ML estimates (not calculations)

When Ag₂NSe₃ (Imm2) is calculated with ML-r2SCAN, the interband ε_2 at 3 eV is 4.4.